Machine-learning estimates, not calculations

## α-Al2O3, H interstitial and substitutional Cd on the Al site on neighbouring sites
ML-HSE06 results
binding energy when E_F lies at mid-gap: 0.84 eV

## hafnon, HfSiO4, 1NN complex of one Si atom in place of a host Hf atom with Cl substituting for O
estimated HSE06 results
remark: shallow levels aren't counted
transition level below conduction band (+3/+2): 7.13 eV

## zinc-blende GaAs, hafnium in place of one gallium atom paired with substitutional selenium on the arsenic sublattice
ML-estimated HSE06 results
remark: shallow levels aren't counted
+2/0 thermodynamic level (from VBM): 1.11 eV

## HfO2 in Pca21, complex of the Sn_Hf substitutional defect and one K atom in place of a host Hf atom at nearest-neighbour separation
ML-estimated HSE06 results
binding energy (positive if they attract) (K_Hf(0) + Sn_Hf(0) → K_Hf–Sn_Hf(0)): 0.54 eV